Formula	Space group	Theory	Specific surface energy [J/m^2]
(001)-oriented MoIn surface	P4/nmm, no. 129	ML-DFT (r2SCAN)	0.53